Machine-learning estimates, not calculations

I4/mcm Zr2Si(101) on Pnnm FeAs2(010) / estimated r²SCAN+rVV10 (remark: this method failed a lab check: work of separation) / ideal work of separation: 2.97 J/m^2
PaIr₃(111)/TiGe₂(001) / estimated r²SCAN+rVV10 / ideal work of separation: 3.86 J/m^2
Zn(0001)/RbTmO₂(101̄1) / estimated r²SCAN+rVV10 (remark: this method failed a lab check: work of separation) / ideal work of separation: 0.42 J/m^2
Hf(0001) on top of NiSi(111) (MnP type) / estimated r²SCAN+rVV10 (remark: this method has passed no lab check, and failed one on pairs that react) / ideal work of separation: 4.32 J/m^2
Tc(0001)/AlB2-type YSi₂(112̄0) / estimated r²SCAN+rVV10 / ideal work of separation: 3.63 J/m^2
Ta(110)/ScPt₃(100) / estimated r²SCAN+rVV10 / ideal work of separation: 6.07 J/m^2
TaAs₂(201̄)/ZrC(100) / estimated r²SCAN+rVV10 / ideal work of separation: 1.48 J/m^2
LaCuOS(101)/GeSe(100) / estimated r²SCAN+rVV10 / ideal work of separation: 0.71 J/m^2